Estimates from a network trained on simulations for materials that may not exist (not first-principles results):

* F3Nb2O3 (I213): ML-HSE06 hybrid DFT estimated bandgap 0.09 eV
* Sr2Pd6ZnS (R-3m): ML-r2SCAN meta-GGA shear modulus G 25.8 GPa
* Pd(100)/single-layer MoSi2N4 contact: ML-r²SCAN+rVV10 with HSE06 band edges (remark: this method failed a lab check) n-type barrier height 0.50 eV
* B6Ba2O12Zn (R-3c), (10-14) face, from the bulk band edges: ML-r2SCAN meta-GGA ionization potential 6.68 eV
* PtRhSb4Th8 (I4/mcm): ML-r2SCAN meta-GGA plasma frequency ωp 2.48 eV
* FeOs7 (I4/mmm): ML-DFT (PBEsol) electron-phonon resistivity at 300 K 15.2 micro-ohm cm
* orthorhombic NiGe(001)/orthorhombic ZnGeN2(010) interface: ML-r²SCAN+rVV10 with HSE06 band edges (remark: this method failed a lab check) n-type barrier height 1.26 eV
* a-ZrO2–Y2O3–Ta2O5–SiO2 (67.9 mol% ZrO2, 10.1 mol% Y2O3, 8.9 mol% Ta2O5, 13.1 mol% SiO2): ML-r²SCAN with HSE06's shift (remark: a learned potential made the glass; this method failed a lab check) estimated Eg (Tauc) 5.07 eV
* La4O3S4 (C2): ML-r²SCAN and r²SCAN+rVV10 optical permittivity ε_opt 5.61
* K2Mg2O11Si4 (P21/m), (10-2) face: ML-r2SCAN meta-GGA E_surf 0.88 J/m^2
* Cu5O13P3 (P21/m): ML-HSE06 hybrid DFT hole effective mass 6.7 mₑ
* NRe3W (Pmm2), (100) face: ML-r2SCAN meta-GGA E_surf 2.46 J/m^2
* amorphous Zr35Y33La32 oxide: ML-r²SCAN+rVV10 (remark: a learned potential made the glass) Young's modulus 107 GPa
* Al3Ca6N7Sn3Sr2 (P21/m), (100) face: ML-r2SCAN meta-GGA E_surf 0.77 J/m^2
* PdSr2Zn (P21/m): ML-r2SCAN meta-GGA compression modulus 32.3 GPa
* LiPb2IrO6 (R3): ML-r2SCAN meta-GGA compression modulus 88 GPa